All results below come from a machine-learned surrogate that estimates what the named method would give; none is a calculation or measurement. Some random noise has been added.

Result for an interstitial Au atom at the Ge(111) face beneath a layer of CuSe2 (remark: an idealized interface), ML-predicted r2SCAN level, segregation energy (best interface site versus semiconductor bulk, negative values favour pile-up): -2.0 eV.
Result for an interface holding B at 6.0 atoms per nm² between Mo(110) and NbC(001) (rock salt structure) (remark: this method has passed no lab check, and failed one on pairs that react), ML-predicted r2SCAN+rVV10 level, work of separation after relaxation: about 3.6 J/m².
If ML-predicted r2SCAN+rVV10 is used for the interface between Cd(0001) and B-ended aluminium diboride-type NbB2(0001) containing 5.2 S atoms per square nanometre (remark: this method has passed no lab check, and failed one on pairs that react), the resulting interfacial work of separation (both surfaces relaxed, impurity retained by the one that binds it more strongly) is about 0.83 J/m².
As for the Au interstitial and the O interstitial side by side in silicon, the neutral-state binding energy with ML-predicted HSE06 comes out at about 0.71 eV.
With ML-predicted HSE06, the binding energy (drop in energy from two distant neutral defects to one neutral pair) for a defect pair in diamond with Sc on the C sublattice next to a single F interstitial is 4.3 eV.
What does ML-predicted r2SCAN+rVV10 give for the relaxed work of separation (cost per unit area of detaching the film, with the impurity on the more favourable face) of Ti(0001) on Ga-ended Ti2GaC(0001) (211 MAX structure) with P at a dose of 5.3e14 cm^-2 between them (remark: this method has passed no lab check, and failed one on pairs that react)? about 2.6 J/m².
The ML-predicted r2SCAN prediction for the dopant segregation energy of one B atom in place of a host Ge atom placed at the Y3Si5-on-Ge(001) interface (remark: an idealized interface) is -0.93 eV.
For a system consisting of the first-neighbour pair formed by Ba at a site normally held by Ca and the Br-on-F substitution in CaF2, the ML-predicted HSE06 binding energy (separated minus paired, all defects neutral) is 0.7 eV.
For the vacancy-dopant cluster binding energy (amount by which the neutral cluster lies below all its isolated neutral parts) for the vacancy-dopant cluster Se2In2V in silicon, the ML-predicted HSE06 value is 7.78 eV.
In this work, the work of separation for the NiAl(110)/HfO2(111) (baddeleyite structure) interface after the addition of Cr at 0.12 monolayer coverage (remark: this method failed a lab check: a work of adhesion's change between two substrates) at the ML-predicted r2SCAN+rVV10 level is about 1.1 J/m2.
Checked the ML-predicted HSE06 defect-pair binding energy (all species neutral, positive for attraction) for anatase TiO2 with the S interstitial sitting right next to the Cr interstitial and got 2.6 eV.
